Approximate values from a learned model for known or invented materials (not first-principles results).

compound; symmetry; theory; remark; result
actinium magnesium indium oxide AcMg₂InO₆; R3; ML-r2SCAN; -; predicted direct gap Eg,dir with spin-orbit coupling included 2.4 eV
AuZn(100) (Pm-3m)/Cs₂GeF₆(110) (Fm-3m); -; ML-r2SCAN+rVV10 with HSE06 band edges; this method failed a lab check; ΦBp 7.1 eV
La-Fe-Cu compound LaFeCu; Pmma; ML-r2SCAN; -; ρ_calc 7.1 g/cm³
Cd(BF₄)I; C2/m; ML-HSE06; -; predicted direct gap Eg,dir with spin-orbit coupling included 3.9 eV
TiP₂Se₇; P1; ML-r2SCAN; -; effective longitudinal optical phonon frequency 29 meV
Al-Ca-Au compound AlCaAu₃; Cmcm; ML-r2SCAN; -; lightness (L*) 86
Y-Ga-Rh compound YGa₂Rh₂; I4/mmm; ML-r2SCAN; -; maximum phonon frequency 268 cm-1
Sr₆Mg₅Ni₄Bi₂P₉; Fmmm; ML-r2SCAN+rVV10; -; spin polarization of the current 4 %